Estimates, from a fitted model

# ML-estimated refraction index; ML-estimated coefficient of thermal conductivity [W/(m K)]; ML-estimated energy gap [eV]; ML-estimated average volume per atom [Å^3]; ML-estimated Young's modulus [gigapascals]
Al₀.₂SbGa₀.₈ | 3.82, 13.2, 0.93, 28.5, 80
Rb5Eu2Re3O16 | 1.87, 2.01, 2.44, 17.47, 64
SrBiBO4 | 1.99, 1.46, 3.61, 13.99, 81
KNaS0.6Se0.4O4 [P3m1] | 1.49, 1.22, 5.70, 14.69, 44.8
AlCoP₂HPbO₉ | 1.79, 1.76, 3.72, 11.45, 109
K₂GeSi₃O₉ | 1.61, 2.45, 6.56, 13.15, 122
InGaI₆ | 2.30, 0.67, 2.46, 41.3, 17.5
Li4Te0.95Se0.05O5 | 1.76, 2.85, 4.24, 9.22, 131
Bi₂TeH₆S₃O₁₈ | 1.77, 1.15, 3.59, 11.82, 52
Mn₃Sb₂O₈ | 2.02, 4.62, 2.49, 11.67, 161
Al2SiO4.09F1.37H0.63 | 1.60, 6.0, 8.48, 9.63, 222
AlH₂SrO₂F₃ | 1.51, 1.92, 8.20, 10.49, 89
Yb₂Pd₂O₇ | 3.00, 5.4, 1.58, 11.37, 209
MgIn2ClF7 | 1.49, 2.33, 5.77, 15.15, 64
BaAg₃P₃Co₂O₁₂ | 1.83, 1.22, 3.15, 12.63, 86
Tb₀.₉₈Pr₀.₀₂ScO₃ | 2.09, 2.41, 5.63, 12.46, 226